These calculated values have been blurred a little, so none is exact

* ferroelectric orthorhombic HfO2, hydrogen–hydrogen defect pair (H_i–H_i): approximate hybrid DFT (HSE06) binding energy for H_i^{-} + H_i^{+} → (H_i–H_i)^{0} (positive means attraction) 0.09 eV